Output of a DFT surrogate

ML-r2SCAN with HSE06 band edges predicts that a hydrogen interstitial defect in yttrium oxytungstate (P2_12_12_1) (remark: further charges may be stable) has an acceptor ionization energy (0/-) of 4.51 eV.
ML-r2SCAN+rVV10 with HSE06 band edges gives indium replacing tin in ZrSnS3 (Pnma) (remark: further charges may be stable) an acceptor ionization energy (0/-) of 0.75 eV.
ML-HSE06 gives Ni on Ga's site in Ag2GaAlSe4 (I-4) (remark: further charges may be stable) an acceptor ionization energy (0/-) of 0.40 eV.
ML-HSE06 predicts that a vacancy on the silicon sublattice in lithium strontium orthosilicate (I-42m) (remark: further charges may be stable) has an acceptor ionization energy (0/-) of 2.97 eV.
ML-DD-RSH-CAM predicts that Te vacancy in GaTe (C2/m) (remark: further charges may be stable) has an acceptor ionization energy (0/-) of 1.09 eV.
ML-HSE06 gives carbon replacing aluminum in ordered In0.5Al0.5N (Pmc2_1) (remark: further charges may be stable) an acceptor ionization energy (0/-) of 2.73 eV.
ML-r2SCAN+rVV10 with HSE06 band edges gives As on P's site in ZnGa2GeAsP3 (Cm) (remark: further charges may be stable) an acceptor ionization energy (0/-) of 1.74 eV.
ML-r2SCAN with HSE06 band edges gives Li on Ca's site in Ca2PtSnO6 (P21/c) (remark: further charges may be stable) an acceptor ionization energy (0/-) of 0.45 eV.
ML-HSE06 predicts that terbium replacing hydrogen in GaHF4 (R3c) (remark: further charges may be stable; 4f levels left out) has an acceptor ionization energy (0/-) of 7.47 eV.
ML-r2SCAN+rVV10 with HSE06 band edges predicts that Se vacancy in Al2SeS2 (P21/c) (remark: further charges may be stable) has an acceptor ionization energy (0/-) of 3.07 eV.
ML-HSE06 gives sulfur replacing fluorine in VInF4 (C2/c) (remark: further charges may be stable) an acceptor ionization energy (0/-) of 0.92 eV.
ML-HSE06 predicts that a hydrogen interstitial defect in SrCeCu2O4 (P2/m) (remark: further charges may be stable) has an acceptor ionization energy (0/-) of 2.24 eV.